# Neural-network predictions (not simulated directly)

ML-r²SCAN+rVV10 shifted to the HSE06 gap run on C10H10BCl3CuF4N2Te2 (space group P-1) finished: estimated blueshift of the absorption onset from the bandgap = 0.19 eV
ML-r²SCAN shifted to the HSE06 gap run on Sr₄TiN₄ (space group P-1, #2) finished: estimated blueshift of the absorption onset from the bandgap = 0.52 eV
ML-r²SCAN+rVV10 shifted to the HSE06 gap run on Ac7PH14Br10 (space group R3) finished: estimated blueshift of the absorption onset from the bandgap = 0.16 eV
ML-r²SCAN shifted to the HSE06 gap run on AcZrVO₆ (space group C2, #5) finished: estimated blueshift of the absorption onset from the bandgap = 0.12 eV
ML-r²SCAN shifted to the HSE06 gap run on RaIn₂ZrF₈ (space group P2/m, #10) finished: estimated blueshift of the absorption onset from the bandgap = 0.64 eV
ML-r²SCAN+rVV10 shifted to the HSE06 gap run on Rb2NaBP2 (space group C2/m) finished: estimated blueshift of the absorption onset from the bandgap = 0.33 eV
ML-r²SCAN+rVV10 shifted to the HSE06 gap run on Cs₃La₂BiS₆ (space group C2/m, #12) finished: estimated blueshift of the absorption onset from the bandgap = 0.22 eV
ML-r²SCAN shifted to the HSE06 gap run on Cs₂Hg(CO₃)₂ (space group C2/m, #12) finished: estimated blueshift of the absorption onset from the bandgap = 0.72 eV
ML-r²SCAN+rVV10 shifted to the HSE06 gap run on RbIn₂OsCl₈ (space group P2/m, #10) finished: estimated blueshift of the absorption onset from the bandgap = 0.06 eV
ML-r²SCAN shifted to the HSE06 gap run on Ba4HfTi3O12 (space group P1) finished: estimated blueshift of the absorption onset from the bandgap = 0.29 eV
ML-r²SCAN shifted to the HSE06 gap run on La3MnAlS7 (space group P63) finished: estimated blueshift of the absorption onset from the bandgap = 0.15 eV
ML-r²SCAN+U shifted to the HSE06 gap run on MnGeWO₆ (space group C2/c, #15) finished: estimated blueshift of the absorption onset from the bandgap = 0.12 eV
ML-r²SCAN+U shifted to the HSE06 gap run on Na2Be2Tl12O21 (space group C2/c) finished: estimated blueshift of the absorption onset from the bandgap = 0.50 eV
ML-r²SCAN+rVV10 shifted to the HSE06 gap run on Na3ScGe3Te4S3 (space group P-1) finished: estimated blueshift of the absorption onset from the bandgap = 0.29 eV
ML-r²SCAN+U shifted to the HSE06 gap run on Ra2CoB6O12 (space group R-3) finished: estimated blueshift of the absorption onset from the bandgap = 1.28 eV
ML-r²SCAN+rVV10 shifted to the HSE06 gap run on C2H2BrN3Zn (space group P21/c) finished: estimated blueshift of the absorption onset from the bandgap = 0.09 eV
ML-r²SCAN shifted to the HSE06 gap run on YFeON (space group Pca21) finished: estimated blueshift of the absorption onset from the bandgap = 0.10 eV
ML-r²SCAN shifted to the HSE06 gap run on RbCaVO₄ (space group P2₁/m, #11) finished: estimated blueshift of the absorption onset from the bandgap = 0.07 eV
ML-r²SCAN shifted to the HSE06 gap run on NaAg₄Cl₅ (space group C2/m, #12) finished: estimated blueshift of the absorption onset from the bandgap = 0.85 eV
ML-r²SCAN+U shifted to the HSE06 gap run on DyCoWO₆ (space group P-31c, #163) (remark: 4f levels left out) finished: estimated blueshift of the absorption onset from the bandgap = 0.09 eV
ML-r²SCAN shifted to the HSE06 gap run on NiTcS₄Cl (space group C2/m, #12) finished: estimated blueshift of the absorption onset from the bandgap = 0.17 eV
ML-r²SCAN shifted to the HSE06 gap run on YBiS₂Se (space group P2₁/m, #11) finished: estimated blueshift of the absorption onset from the bandgap = 0.39 eV
ML-r²SCAN+rVV10 shifted to the HSE06 gap run on K₂Ra₂US₆ (space group C2/m, #12) finished: estimated blueshift of the absorption onset from the bandgap = 0.33 eV
ML-r²SCAN+rVV10 shifted to the HSE06 gap run on MnOs(NH₃)₆(FCN)₆ (space group P-1, #2) finished: estimated blueshift of the absorption onset from the bandgap = 0.37 eV
ML-r²SCAN+rVV10 shifted to the HSE06 gap run on C₁₆H₁₅NO₂ (space group P-1, #2) finished: estimated blueshift of the absorption onset from the bandgap = 0.06 eV
ML-r²SCAN+U shifted to the HSE06 gap run on Cs4CoF7 (space group P-1) finished: estimated blueshift of the absorption onset from the bandgap = 0.28 eV
ML-r²SCAN shifted to the HSE06 gap run on BaTaAsS2O4 (space group C2/m) finished: estimated blueshift of the absorption onset from the bandgap = 0.23 eV
ML-r²SCAN shifted to the HSE06 gap run on Cs₂CoAgCl₆ (space group Cm, #8) finished: estimated blueshift of the absorption onset from the bandgap = 0.11 eV
ML-r²SCAN shifted to the HSE06 gap run on Sr₃GaAs₃ (space group Pnma, #62) finished: estimated blueshift of the absorption onset from the bandgap = 0.28 eV
ML-r²SCAN shifted to the HSE06 gap run on Na₃Cu₂SbO₆ (space group C2/m, #12) finished: estimated blueshift of the absorption onset from the bandgap = 0.08 eV
ML-r²SCAN+rVV10 shifted to the HSE06 gap run on C₈H₆Ta₂O₂ (space group P-1, #2) finished: estimated blueshift of the absorption onset from the bandgap = 0.12 eV
ML-r²SCAN shifted to the HSE06 gap with spin–orbit coupling run on Fr2LiAlF6 (space group Fm-3m) finished: estimated blueshift of the absorption onset from the bandgap = 0.16 eV